compound & symmetry & case & method & remark & result \\
\hline
Dy$_{4}$Rh$_{7}$Ag$_{6}$ & Im$\bar{3}$m & - & ML-r2SCAN & - & incompressibility 128 GPa \\
a-Si$_{0.78}$Sc$_{0.14}$Mg$_{0.08}$O$_{0.925}$N$_{0.617}$ & - & - & ML-r2SCAN & a learned potential made the glass & energy of formation per atom -2.20 eV/atom \\
InAlP$_{2}$(001) contacted by VPt & - & - & ML-r2SCAN & - & interfacial energy per unit area (γ$_{int}$) 0.57 J/m2 \\
orthorhombic GdScO$_{3}$ & - & neutral oxygen vacancy, μ_O at the O-rich limit & ML-r2SCAN+U & - & formation energy 7.04 eV \\